Estimates for ideal, clean interfaces

crystal; functional; remark; W_sep [J/m2]
orthorhombic lanthanum gallate (001)/tetragonal magnesium germanium phosphide (110); surrogate r2SCAN+rVV10; -; 1.65
ruthenium aluminide (110) bonded to α-cristobalite-type silica(101); surrogate r2SCAN+rVV10; this method failed a lab check: a work of adhesion's change between two substrates; 0.38